Lu3RhO6 (lutetium rhodium oxide) (space group P21/c) by ML-r2SCAN+rVV10 => predicted electronic band gap 2.15 eV
Mg3Cr2Si4O14 (space group C2/c) by ML-r2SCAN+U => predicted electronic band gap 3.27 eV